ML estimates (not simulated directly)

amorphous Fe59Y26P15 oxide | ML-r2SCAN+rVV10 (remark: a learned potential made the glass) | formation energy -2.74 eV/atom